Neural-network predictions for possibly hypothetical materials

ML-r2SCAN+rVV10 run on Cs2Ag2CdBr6 (C2/m) finished: hole mass = 1.5 m_e
ML-r2SCAN run on a-HfO2 with a crystalline MoSb overlayer (remark: a learned potential made the glass; this method failed a lab check) finished: effective work function = 4.4 eV
ML-r2SCAN+rVV10 with HSE06 band edges run on Fm-3m RbH(100) on P-3m1 BaMg2Bi2(10-11) finished: valence offset (film less substrate) = -2.9 eV
ML-r2SCAN+rVV10 run on amorphous Bi64Mg36 oxide (remark: a learned potential made the glass) finished: Young's modulus = 56 GPa
ML-r2SCAN run on amorphous Bi15Te85 (remark: a learned potential made the glass) finished: static dielectric constant = 41
ML-r2SCAN run on NaAlSe2 (I-42d) finished: mean linear thermal expansion at 300 K = 14 ppm/K
ML-HSE06 run on Cu4HfTe4 (I-42m), (001) face, from the bulk band edges finished: ionization energy = 5.3 eV
ML-HSE06 run on Mg13VMo3N16 (P4/nbm) finished: static dielectric constant = 17